These calculated values have been blurred a little, so none is exact.

The approximate hybrid DFT (HSE06) data give the pair binding energy (neutral defects, energy released on pairing) for C at the B position paired with a N-on-B antisite in h-boron nitride as about 0.8 eV.
Going by approximate hybrid DFT (HSE06), the pair binding energy (neutral defects, energy released on pairing) for F at the O position paired with N at the O position in periclase (magnesia) should be about 4.37 eV.
For reference, the approximate hybrid DFT (HSE06) pair binding energy (neutral defects, energy released on pairing) for N on O's site next to N on O's site in β-Ga2O3 (C2/m) is 1.45 eV.
The table lists the approximate hybrid DFT (HSE06) pair binding energy (neutral defects, energy released on pairing) for Si at the In position paired with Sn at the In position in cubic indium sesquioxide as -0.09 eV.
